Estimated by a model fitted to DFT

estimated r²SCAN+rVV10 predicts that NdZn(100) grown on NbP(001) has a work of separation of 3.33 J/m².
estimated r²SCAN+rVV10 predicts that Cmcm Y3Ge4(001) on P63/mmc Er(10-10) has a work of separation of 2.74 J/m².
estimated r²SCAN+rVV10 gives Nb3B2(110) grown on PdSb2(110) a work of separation of 3.49 J/m².
estimated r²SCAN+rVV10 gives YAg(100) grown on BaSnO3(100) (remark: this method failed a lab check: work of separation) a work of separation of 3.77 J/m².
estimated r²SCAN+rVV10 predicts that P-3m1 CaCd2As2(0001) on P-3m1 Tm2O2S(0001) has a work of separation of 0.72 J/m².
estimated r²SCAN+rVV10 gives Ibam Ti6Ge5(010) on P6/mmm YbSi2(10-11) a work of separation of 2.26 J/m².
estimated r²SCAN+rVV10 gives R-3m NaInSe2(10-14) on Fm-3m NaF(100) a work of separation of 0.31 J/m².
estimated r²SCAN+rVV10 predicts that CeO2(111) grown on ZnO(0001)B has a work of separation of 1.45 J/m².
estimated r²SCAN+rVV10 predicts that Fm-3m Cu(100) on P4/nmm TmOI(001) (remark: this method failed a lab check: work of separation) has a work of separation of 0.6 J/m².
estimated r²SCAN+rVV10 gives PtAl(100) grown on BiF3(010) (remark: this method failed a lab check: work of separation) a work of separation of 1.07 J/m².
estimated r²SCAN+rVV10 predicts that Fdd2 Y3Ge5(001) on F-43m BAs(110) (remark: this method failed a lab check: work of separation) has a work of separation of 1.35 J/m².
estimated r²SCAN+rVV10 predicts that hexagonal C(0001) grown on Sr(0001) has a work of separation of 1.06 J/m².
estimated r²SCAN+rVV10 predicts that NiGe(001) grown on Zr3Te(110) has a work of separation of 4.31 J/m².
estimated r²SCAN+rVV10 predicts that hexagonal NbN(10-11) grown on Y2BiO2(001) has a work of separation of 2.41 J/m².
estimated r²SCAN+rVV10 predicts that Au(111) grown on Pd3Te2(021) has a work of separation of 1.82 J/m².
estimated r²SCAN+rVV10 predicts that V6Si5(110) grown on ScAlN2(010) [wurtzite (10-10)] (remark: this method failed a lab check: work of separation) has a work of separation of 2.36 J/m².